{"formula": "orthorhombic Zr2Ni3", "sg": "Fdd2", "xc": "ML-r2SCAN", "plasma frequency ω_p [eV]": 2.44}
{"formula": "CuS2/BAs(001) contact", "xc": "ML-r2SCAN", "interface energy per unit area [J/m2]": -0.01}
{"formula": "rhombohedral MnZnI2", "sg": "R3m", "xc": "ML-HSE06", "estimated energy band gap [eV]": 2.88}
{"formula": "graphite/monolayer α-In2Se3 (tetrahedral In down)", "xc": "ML-r²SCAN+rVV10 with HSE06 band edges", "remark": "this method failed a lab check", "Schottky barrier Φ_n [eV]": 0.54}
{"formula": "cubic HfCoAgIn", "sg": "F-43m", "xc": "ML-r2SCAN", "plasma frequency ω_p [eV]": 2.90}
{"formula": "Ge/AlAs0.4375P0.5625 on InP(001)", "xc": "ML-HSE06 + SOC", "remark": "this method failed a lab check", "conduction band offset of the second layer with respect to the first layer [eV]": 0.10}
{"formula": "orthorhombic CaMn", "sg": "Cmcm", "xc": "ML-r2SCAN", "formation enthalpy [eV per atom]": 0.11}
{"formula": "Nb(100)/monolayer HfS2", "xc": "ML-r²SCAN+rVV10 with HSE06 band edges", "remark": "this method failed a lab check", "Schottky barrier Φ_n [eV]": 0.52}